Formula & Symmetry & System & Method & Surface energy σ [J/m^2] \\
\hline
Y$_{2}$Zr$_{4}$C$_{3}$N$_{3}$ (20-1) surface & P2$_{1}$/m & - & ML-GGA-PBEsol & 1.48 \\
NiRu$_{7}$B$_{16}$ (100) surface & Imm2 & - & ML-r2SCAN meta-GGA & 2.13 \\
YSc$_{7}$N$_{8}$ (102) surface & I-42m & - & ML-r2SCAN meta-GGA & 1.52 \\
Sc$_{3}$Nb$_{3}$Os$_{8}$As$_{2}$ (111) surface & Pm-3m & - & ML-r2SCAN+rVV10 & 2.68 \\
Cr$_{2}$O$_{3}$ (chromic oxide) & P2$_{1}$/m & (10-1) surface & ML-r2SCAN meta-GGA & 1.50 \\
Ca$_{7}$YF$_{17}$ (12-1) surface & P1 & - & ML-r2SCAN meta-GGA & 0.62 \\
Ni$_{3}$Ge$_{4}$ (31-2) surface & C2/m & - & ML-r2SCAN meta-GGA & 1.18 \\
SrF2 & Fm-3m & (111) surface & ML-r2SCAN+rVV10 & 0.54 \\